{"formula": "Si0.625Ge0.375/Si0.53125Ge0.46875 on GaAs(110)", "xc": "ML-HSE06 + spin-orbit coupling", "remark": "this method failed a lab check", "hole barrier from the first layer into the second [eV]": -0.04}
{"formula": "Si₁₋ₓGeₓ (x = 0.21875)/Si₀.₅Ge₀.₃₇₅Sn₀.₁₂₅ on a (001) InP substrate", "xc": "ML-HSE06 + spin-orbit coupling", "remark": "this method failed a lab check", "hole barrier from the first layer into the second [eV]": -0.15}
{"formula": "GaAs₁₋ₓPₓ (x = 0.375)/Al₀.₁₈₇₅Ga₀.₈₁₂₅As₀.₁₈₇₅P₀.₈₁₂₅ on a (001) GaAs substrate", "xc": "ML-HSE06 + spin-orbit coupling", "remark": "this method failed a lab check", "hole barrier from the first layer into the second [eV]": 0.23}
{"formula": "HgₓMg₁₋ₓSe (x = 0.3125)/AlAs₁₋ₓSbₓ (x = 0.9375) on a (001) GaP₀.₂₅Sb₀.₇₅ substrate", "xc": "ML-HSE06 + spin-orbit coupling", "remark": "this method failed a lab check", "hole barrier from the first layer into the second [eV]": -1.52}
{"formula": "gallium antimonide/In₀.₄₃₇₅Al₀.₅₆₂₅As₀.₃₇₅Sb₀.₆₂₅ on a (110) InAs substrate", "xc": "ML-HSE06 + spin-orbit coupling", "remark": "this method failed a lab check", "hole barrier from the first layer into the second [eV]": 0.41}
{"formula": "InAs/Zn0.375Cd0.625Se on GaSb(110)", "xc": "ML-HSE06 + spin-orbit coupling", "remark": "this method failed a lab check", "hole barrier from the first layer into the second [eV]": 0.78}
{"formula": "InₓGa₁₋ₓAs (x = 0.375)/InₓGa₁₋ₓAs (x = 0.75) on a (001) AlAs₀.₇₅Sb₀.₂₅ substrate", "xc": "ML-HSE06 + spin-orbit coupling", "remark": "this method failed a lab check", "hole barrier from the first layer into the second [eV]": -0.11}
{"formula": "AlₓGa₁₋ₓAs (x = 0.375)/HgₓZn₁₋ₓSe (x = 0.0625) on a (001) GaAs substrate", "xc": "ML-HSE06 + spin-orbit coupling", "remark": "this method failed a lab check", "hole barrier from the first layer into the second [eV]": 0.63}
{"formula": "GaAs₁₋ₓSbₓ (x = 0.375)/In₀.₀₆₂₅Al₀.₂₅Ga₀.₆₈₇₅As on a (001) GaAs substrate", "xc": "ML-HSE06 + spin-orbit coupling", "remark": "this method failed a lab check", "hole barrier from the first layer into the second [eV]": 0.67}
{"formula": "InₓGa₁₋ₓAs (x = 0.4375)/GaAs₁₋ₓSbₓ (x = 0.5) on a (110) Ge substrate", "xc": "ML-HSE06 + spin-orbit coupling", "remark": "this method failed a lab check", "hole barrier from the first layer into the second [eV]": -0.44}
{"formula": "In0.5Al0.5As0.375P0.625/GaAs0.25P0.75 on ZnSe(001)", "xc": "ML-HSE06 + spin-orbit coupling", "remark": "this method failed a lab check", "hole barrier from the first layer into the second [eV]": -0.25}
{"formula": "Si₁₋ₓGeₓ (x = 0.90625)/Si₁₋ₓGeₓ (x = 0.0625) on a (001) Si substrate", "xc": "ML-HSE06 + spin-orbit coupling", "remark": "this method failed a lab check", "hole barrier from the first layer into the second [eV]": 0.89}